crystal & functional & remark & result \\
\hline
P2/c GdTaO4(010) on I-42d CuInS2(101) & ML-r2SCAN+rVV10 with HSE06 band edges & 4f levels left out & VBM of GdTaO4 relative to CuInS2 -2.98 eV \\
Se0.66Ba0.34 glass & ML-r2SCAN+rVV10 & a learned potential made the glass & formation energy per atom -1.25 eV atom⁻¹ \\